Estimates for ideal, clean interfaces

Im3̄m Mo(110) on a P3̄m1 Ti₂O(0001) substrate by surrogate r2SCAN+rVV10 → work of separation 5.69 J/m²
P6/mmm BaAg₅(0001) on a Fm3̄m RbBr(100) substrate by surrogate r2SCAN+rVV10 (remark: this method failed a lab check: work of separation) → work of separation 0.41 J/m²
P4/mmm CoPt(101) on Fm-3m NdTe(100) by surrogate r2SCAN+rVV10 → work of separation 2.26 J/m²
Al3Sc(111) on AlF3(10−10) (rhombohedral trifluoride structure) by surrogate r2SCAN+rVV10 (remark: this method failed a lab check: a work of adhesion's change between two substrates) → work of separation 0.83 J/m²
Fddd Sc2S3(001) on F-43m ScNiSb(110) by surrogate r2SCAN+rVV10 → work of separation 1.18 J/m²
Pm3̄m LuMg(100) on a Fm3̄m RbBr(100) substrate by surrogate r2SCAN+rVV10 (remark: this method failed a lab check: work of separation) → work of separation 0.32 J/m²
CuPd(110) on YPO4(100) (zircon structure) by surrogate r2SCAN+rVV10 (remark: this method failed a lab check: a work of adhesion's change between two substrates) → work of separation 0.85 J/m²
V(110) on ReO3(110) (rhenium trioxide structure) by surrogate r2SCAN+rVV10 (remark: this method has passed no lab check, and failed one on pairs that react) → work of separation 3.84 J/m²
P6₃/mcm Ti₅Si₃(0001) on a Fm3̄m Cs₂PbCl₆(111) substrate by surrogate r2SCAN+rVV10 (remark: this method failed a lab check: work of separation) → work of separation 2.4 J/m²
Al-terminated Ti₃AlC₂(0001)–Sb(0001) interface by surrogate r2SCAN+rVV10 (remark: this method has passed no lab check, and failed one on pairs that react) → work of separation 0.87 J/m²
Fm-3m Pt(110) on I41/amd Sn(101) by surrogate r2SCAN+rVV10 → work of separation 3.8 J/m²
I4/mmm SrGa₄(103) on a C2/m TaAs₂(101̄) substrate by surrogate r2SCAN+rVV10 → work of separation 1.34 J/m²
R-3m TlBiS2(10-11) on P4/mmm K2PtCl4(111) by surrogate r2SCAN+rVV10 → work of separation 0.4 J/m²
Fm3̄m Pd(111) on a Cmcm Zr₃AlN(001) substrate by surrogate r2SCAN+rVV10 → work of separation 4.65 J/m²
Im3̄m Ta(100) on a Pnma SnS(100) substrate by surrogate r2SCAN+rVV10 (remark: this method failed a lab check: work of separation) → work of separation 2.88 J/m²
LaGaO₃(100)–NiAl(110) interface by surrogate r2SCAN+rVV10 (remark: this method failed a lab check: a work of adhesion's change between two substrates) → work of separation 1.54 J/m²
Pbca PdSe₂(001) on a R3̄m CuCrO₂(11̄02) substrate by surrogate r2SCAN+rVV10 → work of separation 0.69 J/m²
Pm-3m NdCd(110) on P4/nmm NdSF(001) by surrogate r2SCAN+rVV10 (remark: this method failed a lab check: work of separation) → work of separation 1.43 J/m²
Pm3̄m TiRu(110) on an Im3̄m Mo(100) substrate by surrogate r2SCAN+rVV10 → work of separation 4.87 J/m²
P4/mbm Mo3B2(201) on I-42d CuInTe2(110) by surrogate r2SCAN+rVV10 (remark: this method failed a lab check: work of separation) → work of separation 2.02 J/m²
P4/mbm Nb₃B₂(100) on a Fm3̄m NaI(110) substrate by surrogate r2SCAN+rVV10 (remark: this method failed a lab check: work of separation) → work of separation 1.08 J/m²
Si-terminated CoSi(111)–Li(110) interface by surrogate r2SCAN+rVV10 (remark: this method has passed no lab check, and failed one on pairs that react) → work of separation 2.6 J/m²
Pnnm Bi₂O₂S(110) on a R3̄m LaCuO₂(011̄2) substrate by surrogate r2SCAN+rVV10 → work of separation 0.99 J/m²
MgCO₃(101̄4)–Al(111) interface by surrogate r2SCAN+rVV10 (remark: this method failed a lab check: a work of adhesion's change between two substrates) → work of separation 0.37 J/m²